In0.5Ga0.5As/Al0.1875Ga0.8125As0.8125Sb0.1875 on GaAs0.8125Sb0.1875(001) by ML-HSE06 with spin–orbit coupling (remark: this method failed a lab check) -> Ec(second layer) - Ec(first layer) 0.47 eV
amorphous Si68Mg22Y10 oxide by ML-HSE06 (remark: a learned potential made the glass) -> predicted electronic band gap taking tail states into account 5.69 eV